A fitted model's guesses for known or invented materials:

With ML-r2SCAN, we obtain for Cu3Ni3Al2 [Pmm2] a reflectance (650 nm) of 64 %.
With ML-r2SCAN, we obtain for La2Ag8Si [Amm2] a reflectance (650 nm) of 63 %.
With ML-r2SCAN, we obtain for NbVPd14 [P4/mmm] a reflectance (650 nm) of 69 %.
With ML-r2SCAN, we obtain for LaK2YAu4 [R-3m] a reflectance (650 nm) of 61 %.
Calculations on Ba2Ca3Ga10Si3S2 [Pmmn] with ML-r2SCAN yield a reflectance (650 nm) of 51 %.
Calculations on Ca2AuAl [Amm2] with ML-r2SCAN yield a reflectance (650 nm) of 67 %.
Calculations on Nd2Co3Ge5 [Ibam] with ML-r2SCAN yield a reflectance (650 nm) of 46 %.
With ML-r2SCAN, we obtain for BaPd2Au [Pmmn] a reflectance (650 nm) of 48 %.
With ML-r2SCAN, we obtain for YMg10Ti2 [Fmmm] a reflectance (650 nm) of 66 %.
With ML-r2SCAN, we obtain for YAl [Cmcm] a reflectance (650 nm) of 53 %.
With ML-r2SCAN, we obtain for Ca2Al2Sn3 [C2/m] a reflectance (650 nm) of 50 %.
Calculations on YCu4In8 [I4/mmm] with ML-r2SCAN yield a reflectance (650 nm) of 74 %.
Calculations on CaCuZn2 [Cmcm] with ML-r2SCAN yield a reflectance (650 nm) of 71 %.
Calculations on Ca3PdGa3Sn2 [P-62m] with ML-r2SCAN yield a reflectance (650 nm) of 61 %.
With ML-r2SCAN, we obtain for DyRh2B2Mg [I4/mmm] a reflectance (650 nm) of 49 %.
Calculations on Ca2RhSn2 [C2/m] with ML-r2SCAN yield a reflectance (650 nm) of 47 %.
Calculations on Ti2Rh3Ir3 [Pm] with ML-r2SCAN yield a reflectance (650 nm) of 59 %.
Calculations on CoSe3 [P21/m] with ML-r2SCAN+rVV10 yield a reflectance (650 nm) of 47 %.
With ML-r2SCAN+rVV10, we obtain for CaGeAs2 [I4/mcm] a reflectance (650 nm) of 41 %.
With ML-r2SCAN, we obtain for ZnFe9Co12Si2Pd2 [I4mm] a reflectance (650 nm) of 58 %.
With ML-r2SCAN, we obtain for La2MgV3 [Pmm2] a reflectance (650 nm) of 60 %.
With ML-r2SCAN, we obtain for Cu2TeSe3 [C2/c] a reflectance (650 nm) of 54 %.
Calculations on Ni4BS5 [C2/m] with ML-r2SCAN yield a reflectance (650 nm) of 50 %.
With ML-r2SCAN+rVV10, we obtain for Ru4B4Br5 [C2/m] a reflectance (650 nm) of 32 %.
With ML-r2SCAN, we obtain for MgSc10Ga2Ir3 [Imm2] a reflectance (650 nm) of 53 %.
Calculations on YAl5 [I4/mmm] with ML-r2SCAN yield a reflectance (650 nm) of 71 %.
Calculations on Ta3PdAg [I4mm] with ML-r2SCAN yield a reflectance (650 nm) of 54 %.
Calculations on SrAg4Zn [R3] with ML-r2SCAN yield a reflectance (650 nm) of 77 %.
With ML-r2SCAN, we obtain for Dy2I2Sn [Cm] a reflectance (650 nm) of 34 %.
With ML-r2SCAN, we obtain for MoRu2Cu [Fm-3m] a reflectance (650 nm) of 67 %.
Calculations on ZrNiRh2 [C2/m] with ML-r2SCAN yield a reflectance (650 nm) of 58 %.
With ML-r2SCAN, we obtain for Ta9ZnIr2Pd2Au8 [Amm2] a reflectance (650 nm) of 58 %.